Output of a DFT surrogate for known or invented materials

formula & space group & method & result \\
\hline
monoclinic Li₂Tl₂SeS₃ & C2, #5 & ML-r2SCAN+rVV10 & orientation-averaged linear expansion coefficient α(300 K) 11 ppm/K \\
cubic Ga₁₆Zr₁₅Te & I4̄3m, #217 & ML-r2SCAN, quasi-harmonic to first order & r²SCAN orientation-averaged coefficient of linear thermal expansion at 300 K 10 ppm/K \\
cubic Sc₃BaAs & Pm3̄m, #221 & ML-DFT (r2SCAN) & orientation-averaged linear expansion coefficient α(300 K) 13 ppm/K \\
orthorhombic Sc₆CoIr₅ & Cmmm, #65 & ML-DFT (r2SCAN) & orientation-averaged linear expansion coefficient α(300 K) 8 ppm/K \\
GdIrAl2 & Cmcm & ML-r2SCAN, quasi-harmonic to first order & r²SCAN orientation-averaged coefficient of linear thermal expansion at 300 K 9 ppm/K \\
trigonal Ba₃Pd₂ & P3̄m1, #164 & ML-DFT (r2SCAN) & orientation-averaged linear expansion coefficient α(300 K) 17 ppm/K \\
NH4InI3 & Pmm2 & ML-r2SCAN+rVV10, quasi-harmonic to first order & r²SCAN orientation-averaged coefficient of linear thermal expansion at 300 K 24 ppm/K \\
trigonal Ti₂As₂CF₃ & P3m1, #156 & ML-DFT (r2SCAN) & orientation-averaged linear expansion coefficient α(300 K) 12 ppm/K \\
orthorhombic Sc₄AuS₂ & Cmcm, #63 & ML-r2SCAN, quasi-harmonic to first order & r²SCAN orientation-averaged coefficient of linear thermal expansion at 300 K 11 ppm/K \\
monoclinic GaAl₂As₃ & Cc, #9 & ML-r2SCAN+rVV10, quasi-harmonic to first order & r²SCAN orientation-averaged coefficient of linear thermal expansion at 300 K 5 ppm/K \\
Y4As3P & Pmna & ML-r2SCAN, quasi-harmonic to first order & r²SCAN orientation-averaged coefficient of linear thermal expansion at 300 K 10 ppm/K \\
tetragonal Zn₁₃Co₃ & P4/mmm, #123 & ML-r2SCAN, quasi-harmonic to first order & r²SCAN orientation-averaged coefficient of linear thermal expansion at 300 K 19 ppm/K \\